Estimates for ideal, clean interfaces

{"formula": "cubic TiRu(111)/WC-type MoP(0001)", "xc": "estimated r2SCAN+rVV10", "work of separation [J/m²]": 4.7}
{"formula": "Im-3m Li(111) on Cmcm Sr3Sn2O7(100)", "xc": "estimated r2SCAN+rVV10", "remark": "this method failed a lab check: work of separation", "work of separation [J/m²]": 1.1}
{"formula": "Pm-3m NiAl(111) on I4/mmm Ba2ZrO4(001)", "xc": "estimated r2SCAN+rVV10", "remark": "this method failed a lab check: work of separation", "work of separation [J/m²]": 1.1}
{"formula": "orthorhombic Sr2Si(001)/PbFCl-type NdOCl(001)", "xc": "estimated r2SCAN+rVV10", "work of separation [J/m²]": 0.5}
{"formula": "B2 HoRh(110)/cubic LaNi2(110)", "xc": "estimated r2SCAN+rVV10", "work of separation [J/m²]": 2.7}
{"formula": "B20 PdGa(100)/cubic Rb2TeCl6(110)", "xc": "estimated r2SCAN+rVV10", "remark": "this method failed a lab check: work of separation", "work of separation [J/m²]": 0.3}
{"formula": "NiSi(210)/Cd(0001) interface", "xc": "estimated r2SCAN+rVV10", "remark": "this method has passed no lab check, and failed one on pairs that react", "work of separation [J/m²]": 1.8}
{"formula": "trigonal MgI2(0001)/trigonal MgO2H2(0001)", "xc": "estimated r2SCAN+rVV10", "work of separation [J/m²]": 0.2}
{"formula": "monoclinic SrNb2O6(010)/tetragonal BiOF(001)", "xc": "estimated r2SCAN+rVV10", "work of separation [J/m²]": 0.9}
{"formula": "orthorhombic Nb2B3(010)/rhombohedral AgInO2(01-12)", "xc": "estimated r2SCAN+rVV10", "remark": "this method failed a lab check: work of separation", "work of separation [J/m²]": 2.5}
{"formula": "trigonal TiSe2(0001)/rhombohedral CuRhO2(11-20)", "xc": "estimated r2SCAN+rVV10", "remark": "this method failed a lab check: work of separation", "work of separation [J/m²]": 0.9}
{"formula": "cubic Laves phase ZrW2(100)/cubic HfC(100)", "xc": "estimated r2SCAN+rVV10", "work of separation [J/m²]": 3.8}
{"formula": "hexagonal LaZn5(0001)/L12 HfIr3(110)", "xc": "estimated r2SCAN+rVV10", "work of separation [J/m²]": 4.2}
{"formula": "hexagonal Re(10-11)/hexagonal HfB2(11-20)", "xc": "estimated r2SCAN+rVV10", "work of separation [J/m²]": 5.3}
{"formula": "cubic ZrC(100)/tetragonal Ir3Si(001)", "xc": "estimated r2SCAN+rVV10", "work of separation [J/m²]": 3.6}
{"formula": "perovskite Ti3AlN(100)/orthorhombic ScGe(001)", "xc": "estimated r2SCAN+rVV10", "work of separation [J/m²]": 2.5}
{"formula": "cubic Laves phase YPt2(111)/D022 NbGa3(101)", "xc": "estimated r2SCAN+rVV10", "work of separation [J/m²]": 3.3}
{"formula": "D03 Fe3Al(110)/orthorhombic Cr3C2(001)", "xc": "estimated r2SCAN+rVV10", "work of separation [J/m²]": 4.9}
{"formula": "Si2N2O(010)/Al3Sc(111) interface", "xc": "estimated r2SCAN+rVV10", "remark": "this method failed its lab check", "work of separation [J/m²]": 2.1}
{"formula": "hexagonal ZnO(10-10)/orthorhombic AlInN2(110) [wurtzite (10-10)]", "xc": "estimated r2SCAN+rVV10", "work of separation [J/m²]": 3.1}
{"formula": "orthorhombic SrCaSi(100)/rhombohedral CaCO3(0001)", "xc": "estimated r2SCAN+rVV10", "work of separation [J/m²]": 0.8}
{"formula": "monoclinic MoO2(010)/orthorhombic Ag2GeS3(100)", "xc": "estimated r2SCAN+rVV10", "remark": "this method failed a lab check: work of separation", "work of separation [J/m²]": 0.5}
{"formula": "tetragonal BaTe3(101)/trigonal CaCd2Sb2(0001)", "xc": "estimated r2SCAN+rVV10", "work of separation [J/m²]": 0.5}
{"formula": "R-3c TeO3(0001) on R-3 Y6WO12(10-11)", "xc": "estimated r2SCAN+rVV10", "work of separation [J/m²]": 2.3}